Estimates, from a fitted model

# ML-estimated bulk modulus [GPa]; ML-estimated room-temperature thermal conductivity [W m⁻¹ K⁻¹]; ML-estimated melting point [K]
Co$_{0.6}$Ir$_{0.4}$Os$_{4}$, 377 44 2700
CsCrV$_{2}$O$_{7}$, 54 2.0 1400
Cu$_{0.64}$Mn$_{3}$In$_{0.36}$N$_{0.83}$, 128 10 1400
Zr$_{0.78}$Ta$_{0.22}$B, 204 45 2900
SnGe12Se9S4, 34.0 0.79 800
Nb$_{0.95}$W$_{0.05}$, 180 40 2600
SrZn$_{2}$Ga$_{9}$, 61 26 740
HoAlSi$_{2}$ [Amm2], 91 28 1400
PrRh4P12, 164 6.6 1700
Cs$_{3}$Ti$_{6}$CdO$_{13}$, 86 1.7 1600
Cs$_{3}$N, 10.3 0.77 570
Ge$_{3}$P, 53 8 870
Ga2CoHg2MoO8, 118 1.7 1400
MnMg₂H₆, 66 4.0 1100
EuZn3Fe4Si3P11, 100 3.9 1400
Mn$_{2}$GaC, 146 16 1400
VCCo$_{3}$, 220 7.5 1500
Fe$_{1.53}$Mn$_{1.47}$O$_{4}$, 159 7.0 1700
Nb$_{0.71}$Pb$_{0.29}$, 145 9 1700
MgAuSb, 70 5.8 1100
FePt9, 269 33 1800
PrAs$_{3}$O$_{9}$, 82 3.1 1300
Mg$_{3}$Zn$_{2}$, 48.9 49 820
Mg$_{0.1}$SiNi$_{1.9}$O$_{4}$, 195 6.7 1900
La$_{2}$W$_{4}$CN$_{6}$, 231 9 2300
Cs$_{3}$GeH$_{0.56}$F$_{6.44}$, 22.3 0.53 710
Ti$_{0.94}$Ga$_{0.98}$Au$_{0.06}$, 124 15 1600
TlTbS2, 48.2 1.3 1600
Al$_{2}$Ru$_{2}$W$_{3}$O$_{16}$, 105 3.1 1500
CsFeAsF [Cmme], 30.6 3.0 1100
Rb$_{2}$SnF$_{6}$, 23.5 2.3 980
CaNi$_{13}$, 166 59 1600